The numbers that follow are not calculations or measurements: all are machine-learned estimates of what the specified method would give. Some random noise has been added.

We report the ML-estimated DFT-HSE06 trap binding energy (last interstitial only, all species neutral, positive if trapped) for interstitial S added to a vacancy with one Zn on neighbouring lattice sites in elemental silicon-I as 5.6 eV.
The entry for a vacancy decorated with two Sb on adjacent substitutional sites in Si after capturing an interstitial Au atom records the ML-estimated DFT-HSE06 trap binding energy (last interstitial only, all species neutral, positive if trapped) as 4.48 eV.
The ML-estimated DFT-HSE06 prediction for the pair binding energy (neutral defects, positive = bound) of the Be-Pt pair (Be_Si–Pt_Si) in Si is 0.89 eV.
At the ML-estimated DFT-HSE06 level, the overall binding energy for a vacancy decorated with two Al and one S on adjacent substitutional sites in diamond-cubic germanium (remark: all defects neutral) is about 3.2 eV.
The binding energy (positive if they attract) (between neutral defects) obtained with ML-estimated DFT-HSE06 for the zinc interstitial paired with the sodium interstitial (Zn(i)–Na(i)) in zinc-blende Si0.5Ge0.5 (F-43m, alloy with ordered site occupancy) is about 0.8 eV.
